Q: What does ML-r2SCAN with HSE06 band edges give for ScAg4 on AlN(000-1) (remark: this method failed a lab check)?
A: The hole barrier height is 3.46 eV.

Task: estimate the ML-r2SCAN+rVV10 result for SnCa$_5$Te$_6$ (space group C2/m) (T = 300 K).
Answer: lattice thermal conductivity 4.3 W/m-K